Within an ML model of the study of a defect (r²SCAN, against HSE06's band edges, with one trapped carrier's self-interaction removed), F at an interstitial site (F_i) in Al2SiO5 (C2/c) (remark: further charges may be stable) is found to have a formation energy of the defect with the Fermi level at mid-gap, under growth conditions that favour it of 3.93 eV.
LuSeI (Pmmn) was studied in ML-r²SCAN+rVV10, where its conduction-band effective mass equals 0.74 m_e.
the ZrCr2/Ge (001) contact was studied in ML-r²SCAN with HSE06 band edges (remark: this method failed a lab check), where its electron Schottky barrier equals 0.45 eV.
CsSb2F7 (C2/c) was studied in ML-r²SCAN, where its ΔEf equals -2.63 eV per atom.
Within ML-r²SCAN, the a-SiO2/a-HfO2 interface with La–Yb oxide interlayer (cation ratio 50:50) (remark: a learned potential made the glass; this method failed a lab check; the HfO2 is largely crystalline) is found to have a ΔVT of -0.468 V.
LaDyAl2O6 (P3121) was studied in ML-r²SCAN (remark: 4f levels left out), where its predicted Eg equals 5.15 eV.
Within ML-r²SCAN, the (001) face of C11H10O3 (P21) is found to have an IP of 5.47 eV.
Within ML-r²SCAN, La3MgAl (Cmcm) is found to have a shear modulus of 21.7 GPa.
Within ML-r²SCAN+D3, amorphous Ga3Se2 (remark: a learned potential made the glass) is found to have a ΔEf of -0.46 eV per atom.
Within ML-r²SCAN+rVV10 with HSE06 band edges, Pm-3m YPt3(100) on P63/m LaBr3(10-11) (remark: this method failed a lab check) is found to have an electron Schottky barrier of 1.77 eV.
Cd2OS (Cm) was studied in ML-r²SCAN+U and PBEsol+U, where its low-frequency dielectric constant equals 11.9.
Within ML-r²SCAN, amorphous Al-Y-O (cation ratio Al:Y = 73:27) (remark: a learned potential made the glass) is found to have a static relative permittivity of 11.2.
The (021) face of K2NHS2O6 (C2/c) was studied in ML-r²SCAN, where its surface energy σ equals 0.24 J m-2.
the GaSb–In0.5Al0.5As0.625Sb0.375 heterointerface on InP(001) was studied in ML-HSE06 with spin–orbit coupling (remark: this method failed a lab check), where its valence-band edge of GaSb above that of In0.5Al0.5As0.625Sb0.375 equals 0.63 eV.
Within ML-r²SCAN, Ba2CaBi2 (Cmc21) is found to have an average LTC at 300 K excluding isotope scattering, from r2SCAN Boltzmann transport calculations of 0.97 W/m·K.
Al6Si3Ir2Pt3 (R-3) was studied in ML-r²SCAN, where its predicted Eg equals 0.00 eV.
CsAlCr2O8 (P-3m1) was studied in ML-r²SCAN, where its hole effective mass equals 2.58 m_e.
Within ML-HSE06 with spin–orbit coupling, In0.5Ga0.5As/In0.1875Al0.0625Ga0.75As on GaAs(001) (remark: this method failed a lab check) is found to have a valence-band edge of In0.5Ga0.5As above that of In0.1875Al0.0625Ga0.75As of 0.13 eV.
amorphous Si65La20P15 oxide was studied in ML-r²SCAN with HSE06's shift (remark: a learned potential made the glass; this method failed a lab check), where its predicted optical gap E_opt from Tauc extrapolation equals 6.72 eV.
The (100) face of YHfTaO6 (P21/c) (from the bulk band edges) was studied in ML-r²SCAN, where its IP equals 7.20 eV.
Cd-site In (InCd) in Cd7ZnTe8 (F-43m) was studied in ML-DD-RSH-CAM (remark: further charges may be stable), where its (+/0) CTL above the VBM equals 1.96 eV.
Within ML-r²SCAN+rVV10, amorphous Si0.2C0.694N0.106:H (15 at.% H, ρ = 2.438 g/cm³) (remark: a learned potential made the glass) is found to have a Young's modulus of 211 GPa.
a-Fe0.9Sm0.1O1.5/GaN was studied in ML-r²SCAN with hybrid band edges (remark: a learned potential made the glass; this method failed a lab check; 4f levels left out), where its conduction-edge offset (barrier for electrons) equals 0.97 eV.
Within ML-r²SCAN+rVV10, the SnO2 (101)/Na (110) interface (remark: this method failed a lab check) is found to have a reversible work per unit area to separate the interface into two free surfaces of 1.96 J m-2.